Machine-learning estimates, not calculations

TiN(001) on rutile-structured IrO2(100); ML-estimated r²SCAN+rVV10 (remark: this method has passed no lab check, and failed one on pairs that react); interfacial cleavage energy: 2.75 J m⁻²
Yb3Si5(10-11) grown on TcP3(100); ML-estimated r²SCAN+rVV10 (remark: this method failed a lab check: work of separation); work of separation (WoS): 1.88 J m⁻²
NbP(001) grown on Bi2GeO5(100); ML-estimated r²SCAN+rVV10 (remark: this method failed a lab check: work of separation); work of separation (WoS): 3.17 J m⁻²
Na(110) grown on AlB2(10-12); ML-estimated r²SCAN+rVV10; work of separation (WoS): 1.49 J m⁻²
TiN(100) grown on Ag3Sn(100); ML-estimated r²SCAN+rVV10; work of separation (WoS): 1.12 J m⁻²
ScS(100) grown on V2AlC(0001); ML-estimated r²SCAN+rVV10; work of separation (WoS): 2.6 J m⁻²
AgInSe2(101) grown on Ca3GeO(121); ML-estimated r²SCAN+rVV10; work of separation (WoS): 1.42 J m⁻²
YGa2(10-11) grown on 4H SiC(11-20); ML-estimated r²SCAN+rVV10 (remark: this method failed a lab check: work of separation); work of separation (WoS): 2.2 J m⁻²
Ru2Si(001) grown on Bi2SiO5(110); ML-estimated r²SCAN+rVV10 (remark: this method failed a lab check: work of separation); work of separation (WoS): 1.74 J m⁻²
Ni3N(0001) grown on ZrB2(10-11); ML-estimated r²SCAN+rVV10; work of separation (WoS): 4.46 J m⁻²
Al(110) grown on Co2AlSi2(0001); ML-estimated r²SCAN+rVV10; work of separation (WoS): 2.24 J m⁻²
Co3O4(100) grown on VFeSb(100); ML-estimated r²SCAN+rVV10; work of separation (WoS): 3.87 J m⁻²
TaN(10-11) (P-6m2) grown on RbTmS2(0001); ML-estimated r²SCAN+rVV10 (remark: this method failed a lab check: work of separation); work of separation (WoS): 0.36 J m⁻²
Nb3Si(110) grown on ferroelectric orthorhombic ZrO2(110); ML-estimated r²SCAN+rVV10 (remark: this method failed a lab check: work of separation); work of separation (WoS): 2.57 J m⁻²
FeRh(100) grown on Ti3SiC2(0001); ML-estimated r²SCAN+rVV10; work of separation (WoS): 4.35 J m⁻²
LaRh(010) grown on Pt2Si(101); ML-estimated r²SCAN+rVV10; work of separation (WoS): 2.51 J m⁻²